Approximate values from a learned model for known or invented materials (not calculations).

We ran ML-DFT-r2SCAN on Y3BeCrS7 (P63, No. 173) (remark: without LO-TO splitting) and found that its maximum zone-center phonon frequency (no LO-TO splitting) is 544 cm⁻¹. When YLa3O6 (Ia-3) is calculated with ML-r2SCANh (remark: without LO-TO splitting), the maximum zone-center phonon frequency (no LO-TO splitting) is 540 cm⁻¹. When Ca5Ag2Sb (I4/mcm, No. 140) is calculated with ML-DFT-r2SCAN (remark: without LO-TO splitting), the maximum zone-center phonon frequency (no LO-TO splitting) is 206 cm⁻¹. We ran ML-DFT-r2SCAN on Gd16Ga8O35 (P1) (remark: without LO-TO splitting) and found that its maximum zone-center phonon frequency (no LO-TO splitting) is 699 cm⁻¹. When CaSrAg2Te2F2 (P4mm, No. 99) is calculated with ML-DFT-r2SCAN (remark: without LO-TO splitting), the maximum zone-center phonon frequency (no LO-TO splitting) is 277 cm⁻¹. When Cu2FeAsO6 (P1, No. 1) is calculated with ML-r2SCAN+U (remark: without LO-TO splitting), the maximum zone-center phonon frequency (no LO-TO splitting) is 694 cm⁻¹. We ran ML-r2SCANh on SrGe4O9 (C2) (remark: without LO-TO splitting) and found that its maximum zone-center phonon frequency (no LO-TO splitting) is 924 cm⁻¹. We ran ML-r2SCAN+rVV10 on selenium disulfide (SeS2) (C2, No. 5) (remark: without LO-TO splitting) and found that its maximum zone-center phonon frequency (no LO-TO splitting) is 443 cm⁻¹. We ran ML-DFT-r2SCAN on MoNi4Pt5 (P4/mmm) (remark: without LO-TO splitting) and found that its maximum zone-center phonon frequency (no LO-TO splitting) is 253 cm⁻¹. When Dy7Lu4Ga7O26 (P-1, No. 2) is calculated with ML-r2SCANh (remark: without LO-TO splitting), the maximum zone-center phonon frequency (no LO-TO splitting) is 707 cm⁻¹. When TbAl3Cl12 (P3112, No. 151) is calculated with ML-r2SCAN+rVV10 (remark: without LO-TO splitting), the maximum zone-center phonon frequency (no LO-TO splitting) is 559 cm⁻¹. When Pr2O3 (Ia-3) is calculated with ML-DFT-r2SCAN (remark: without LO-TO splitting), the maximum zone-center phonon frequency (no LO-TO splitting) is 535 cm⁻¹.